Estimated by a model fitted to DFT

We ran estimated r2SCAN+rVV10 on Cu3Al(100) (Pmmn) on a BeTe(110) (F-43m) substrate (remark: this method failed a lab check: work of separation) and found that its interfacial work of separation is 0.86 J/m2.

We ran estimated r2SCAN+rVV10 on MgAu(100) (Pm-3m) on a HoTe(100) (Fm-3m) substrate and found that its interfacial work of separation is 1.43 J/m2.

When NiSb2(101) (Pnnm) on a MnAl(001) (P4/mmm) substrate is calculated with estimated r2SCAN+rVV10, the interfacial work of separation is 2.45 J/m2.

We ran estimated r2SCAN+rVV10 on SrCl2(111) (Fm-3m) on a PbS(100) (Fm-3m) substrate and found that its interfacial work of separation is 0.31 J/m2.

We ran estimated r2SCAN+rVV10 on PtGe(001) (Pnma) on a MgTe2O5(010) (Pbcn) substrate (remark: this method failed a lab check: work of separation) and found that its interfacial work of separation is 0.82 J/m2.

When I4/mmm TiGa3(112) on P-31m Ta2N(10-10) is calculated with estimated r2SCAN+rVV10, the interfacial work of separation is 3.68 J/m2.

We ran estimated r2SCAN+rVV10 on Re(0001) on Bi2O3(010) (bismite structure) (remark: this method failed a lab check: a work of adhesion's change between two substrates) and found that its interfacial work of separation is 1.31 J/m2.

When W(110) (Im-3m) on a LaGa2(10-12) (P6/mmm) substrate is calculated with estimated r2SCAN+rVV10, the interfacial work of separation is 3.19 J/m2.

When PrHg(110) (Pm-3m) on a Hf5Te4(110) (I4/m) substrate is calculated with estimated r2SCAN+rVV10, the interfacial work of separation is 1.32 J/m2.

When Cr3C(010) (Pnma) on a V(110) (Im-3m) substrate is calculated with estimated r2SCAN+rVV10, the interfacial work of separation is 5.78 J/m2.

We ran estimated r2SCAN+rVV10 on Dy(0001) (P63/mmc) on an InSb(111)A (F-43m) substrate (remark: this method failed a lab check: work of separation) and found that its interfacial work of separation is 2.1 J/m2.

When MgGeAs2(110) (I-42d) on a MgO(100) (Fm-3m) substrate is calculated with estimated r2SCAN+rVV10, the interfacial work of separation is 0.35 J/m2.

We ran estimated r2SCAN+rVV10 on TiAl3(001) (I4/mmm) on a Pt2Si3(10-10) (P63/mmc) substrate and found that its interfacial work of separation is 2.97 J/m2.

When Ti(0001) on LaPO4(010) (monazite structure) is calculated with estimated r2SCAN+rVV10 (remark: this method failed a lab check: a work of adhesion's change between two substrates), the interfacial work of separation is 1.23 J/m2.

We ran estimated r2SCAN+rVV10 on Mg(0001) (P63/mmc) on a Ti8C5(0001) (R-3m) substrate and found that its interfacial work of separation is 3.08 J/m2.

We ran estimated r2SCAN+rVV10 on FePt(100) (P4/mmm) on a B6O(10-11) (R-3m) substrate (remark: this method failed a lab check: work of separation) and found that its interfacial work of separation is 2.86 J/m2.